Properties predicted by machine learning for materials that may not exist.

CaTe(100) on top of cubic C(111) | ML-r²SCAN+rVV10 (remark: this method failed a lab check) | work of separation W$_{sep}$: 1.78 J/m²
ZnIn$_2$Se$_4$(100) on top of YCuO$_2$(11$\bar{2}$0) | ML-r²SCAN+rVV10 (remark: this method failed a lab check) | work of separation W$_{sep}$: 0.50 J/m²
NdSe(100) on top of Ni$_2$Ge(100) | ML-r²SCAN+rVV10 (remark: this method failed a lab check) | work of separation W$_{sep}$: 2.13 J/m²
Mo(100) on top of NiTe$_2$(0001) | ML-r²SCAN+rVV10 (remark: this method failed a lab check) | work of separation W$_{sep}$: 2.68 J/m²
V$_3$B$_4$(001) on top of MgF$_2$(110) | ML-r²SCAN+rVV10 (remark: this method failed a lab check) | work of separation W$_{sep}$: 0.95 J/m²
Th(110) on top of Na$_2$PtO$_2$(001) | ML-r²SCAN+rVV10 (remark: this method failed a lab check) | work of separation W$_{sep}$: 1.42 J/m²
Fm-3m Ag(111) on P6/mmm YGa2(0001) | ML-r²SCAN+rVV10 (remark: this method failed a lab check) | work of separation W$_{sep}$: 2.41 J/m²
As$_2$Te$_3$(100) on top of TaRu(101), fit 2 | ML-r²SCAN+rVV10 (remark: this method failed a lab check) | work of separation W$_{sep}$: 2.17 J/m²